At the ML-HSE06 level, NH4BPO4F (C2) shows a predicted band gap of 7.9 eV.

According to ML-r²SCAN+U, Lu2NiCrO6 (No. 2) has a bulk modulus of 191 GPa.

At the ML-r2SCAN level, NdHfIr (No. 129) shows an unscreened plasma frequency of 4.3 eV.

At the ML-r2SCAN level, crystalline IrMo on amorphous HfSiO4 with 4.5 O/nm² between them (remark: a learned potential made the glass) shows an unrelaxed interfacial separation energy per unit area of 1.6 J m-2.